Estimated by a model fitted to DFT

At the ML-predicted HSE06 level, S substituting for C with a single F atom replacing C as its nearest neighbour in 4H-SiC shows a charge-conserving binding energy for F_C(0) + S_C(0) → F_C–S_C(0) of 1.71 eV.
At the ML-estimated HSE06 level, substitutional Ca on the Ga site paired with Br at a site normally held by As at nearest-neighbour distance in zinc-blende GaAs shows a binding energy of the neutral pair of 1.85 eV.